Estimates for ideal, clean interfaces

- orthorhombic SrSi₆N₈ (100) with a cubic NaBr (100) overlayer: ML-predicted r²SCAN+rVV10 ideal work of separation 0.6 J/m2
- tetragonal SrWO₄ (001) with a cubic Mo₃Si (100) overlayer: ML-predicted r²SCAN+rVV10 (remark: this method failed a lab check: work of separation) ideal work of separation 1 J/m2
- cubic CoCr₂O₄ (110) with a cubic BeS (110) overlayer: ML-predicted r²SCAN+rVV10 ideal work of separation 1.6 J/m2
- bcc Li (110) with a bcc Cr (100) overlayer: ML-predicted r²SCAN+rVV10 ideal work of separation 1.9 J/m2
- tetragonal TiAl₃ (101) with a monoclinic TaSb₂ (101̄) overlayer: ML-predicted r²SCAN+rVV10 ideal work of separation 2.3 J/m2
- Pm-3m Ni3Ge(110) on F-43m NbFeSb(110): ML-predicted r²SCAN+rVV10 (remark: this method failed a lab check: work of separation) ideal work of separation 4.1 J/m2
- Cmcm NbB(010) on I41/amd YSi2(103): ML-predicted r²SCAN+rVV10 ideal work of separation 3.9 J/m2
- cubic RuSi (110) with a tetragonal AlGaAs₂ (112) [zincblende (110)] overlayer: ML-predicted r²SCAN+rVV10 ideal work of separation 2 J/m2